Compound, Symmetry, System, Method, Remark, Result
Pt3Ag, I4/mmm, -, ML-r2SCAN meta-GGA, -, modulus of rigidity 63 GPa
"amorphous Si–Al–B–O–N (21 at.% Si, 12.3 at.% Al, 7.8 at.% B, 32.4 at.% O and 26.5 at.% N)", -, -, ML-r2SCAN+rVV10, a learned potential made the glass, formation energy -2.04 eV atom⁻¹
Cs4LiAlH12Rh2, P-1, -, ML-r2SCAN meta-GGA, -, conduction-band effective mass 1.35 m0
BaAgTaS4, P21/m, -, ML-r2SCAN and r2SCAN+rVV10, -, static dielectric constant κ 10.3
amorphous As53Al37Y10 oxynitride with 35% N, -, -, ML-HSE06 hybrid DFT, a learned potential made the glass, estimated Eg including tail states 3.65 eV
K2Se (111)/BaNiO3 (10-10) heterojunction, -, -, ML-r2SCAN+rVV10 with HSE06 band edges, -, hole barrier from K2Se into BaNiO3 1.61 eV
Mg6CoN5, P63/mcm, -, ML-r2SCAN meta-GGA, -, effective mass of a hole (m*h) 5.5 m0
"junction between β-AlGa0.75In0.25O3 and β-Ga0.5Al1.5O3, pseudomorphic on β-Al0.25In0.25Ga1.5O3(010)", -, -, an ML model of a dielectric-dependent hybrid with spin–orbit coupling, this method failed a lab check, electron barrier from β-AlIn0.25Ga0.75O3 into β-Al1.5Ga0.5O3 0.80 eV
Cs2ZnBr4, P21/m, (10-1) face, ML-r2SCAN meta-GGA, -, ionization potential 5.97 eV
Li2InAlTe4, Pc, -, ML-r2SCAN+rVV10, without LO-TO splitting, highest-frequency Γ mode without LO–TO splitting 370 cm⁻¹
CdCuSe2, P-4m2, "Se migration by the interstitial mechanism, path: the easiest", ML-r2SCAN+rVV10 on a learned potential's paths, -, migration barrier Em 0.32 eV
GdIn3S6, P21/m, -, ML-r2SCAN+rVV10, without LO-TO splitting, highest-frequency Γ mode without LO–TO splitting 344 cm⁻¹
amorphous GeTeS (atomic ratio Ge:Te:S = 34:12:54), -, -, ML-r2SCAN+rVV10, a learned potential made the glass, formation energy -0.22 eV atom⁻¹
Ba6Ti7Ta9O42, Cm, -, ML-r2SCAN meta-GGA, -, incompressibility 139 GPa
HfZnAsN, P4/nmm, -, ML-r2SCAN meta-GGA, -, conduction-band effective mass 0.53 m0
Mg3Ni4P6Pd20Au2, I4/mmm, -, ML-r2SCAN meta-GGA, -, plasma frequency 3.11 eV
Sr2AuAl7, P-4m2, -, ML-r2SCAN meta-GGA, -, plasma frequency 4.11 eV
"amorphous Ta–Zn–O (21.2 at.% Ta, 13 at.% Zn and 65.9 at.% O)", -, -, ML-r2SCAN+rVV10, a learned potential made the glass, Young's modulus 93 GPa
ReOs6Zn, Pmm2, -, ML-r2SCAN meta-GGA, -, incompressibility 347 GPa
HfPo3O8, Ia-3, -, ML-HSEsol, without LO-TO splitting, highest-frequency Γ mode without LO–TO splitting 763 cm⁻¹
Mo(110) on KMgF3(110) (cubic perovskite structure), -, -, ML-r2SCAN+rVV10, this method failed a lab check, separation work 0.77 J/m²
InLaSb2, P21, "In on La's site, in the growth that favours it most", ML-r2SCAN+rVV10 with HSE06 band edges, further charges may be stable, formation energy with the Fermi level at midgap 0.98 eV
Cd (0001)/monolayer h-BN contact, -, -, ML-r2SCAN+rVV10, -, work of separation without relaxation 0.32 J/m²
amorphous Sr63Si22Ni15 oxide, -, -, ML-r2SCAN+rVV10, a learned potential made the glass, density 4.28 g/cm³